Approximate values: calculated results with some random noise added.

Within approximate r2SCAN+rVV10 with HSE06 band edges, the CBO (SnS relative to MoSSe) for a vertical SnS/MoSSe heterostructure of monolayers comes to 0.4 eV.
Approximate r2SCAN+rVV10 with HSE06 band edges | a vertical SnSe2/Mo0.25W0.75S2 heterostructure of monolayers | CBO (SnSe2 relative to Mo0.25W0.75S2) | -1.09 eV
Approximate r2SCAN predicts the migration energy for two-dimensional diffusion in the (0 0 1) plane for Ni hopping between interstitial positions in gallium nitride GaN (P63mc, wurtzite, charge state 0) to be about 0.77 eV.
The short answer is that the approximate r2SCAN (VASP, relaxed, force limit: 0.01) electron SBH shift for the As impurity occupying Si site 4 in layer 1 of an amorphous Ti0.50Si0.50 contact to Si (3 Ti and 3 Si neighbors, wide sample 1) is 0.0 eV.
With exchange and correlation described by approximate r2SCAN+rVV10 with HSE06 band edges, the CBO (Bi2Te2S relative to GeH) for Bi2Te2S on GeH is about -1.76 eV.
Method: approximate HSE06; property: E_mig for 3D diffusion; structure: Ca hopping between interstitial positions in SiC (F-43m, 3C, charge state +2); value: about 1.6 eV.
Turning to the Zr3GeO8(101)/CdTe(110) heterojunction, the approximate r2SCAN+rVV10 with HSE06 band edges CBO (Zr3GeO8 relative to CdTe) amounts to about 1.87 eV.
Using approximate r2SCAN with HSE06 band edges, we find that the Schottky barrier Φn for Pt2Si in contact with Si(100), with W segregated at the interface (remark: this method failed its lab check) is 0.78 eV.
Applied to rock-salt NbN(100) on a rhombohedral BaTiO3(11-20) substrate (remark: this method failed a lab check: a barrier's change between two metals on one substrate), approximate r2SCAN+rVV10 with HSE06 band edges gives the Schottky barrier Φn as 0.10 eV.
What does approximate r2SCAN with hybrid band edges give for the CBO (La0.6Zr0.4O1.46N0.16 relative to GaN) of GaN with an a-La0.6Zr0.4O1.46N0.16 overlayer (remark: a learned potential made the glass; this method failed a lab check: barrier for electrons)? about 1.8 eV.
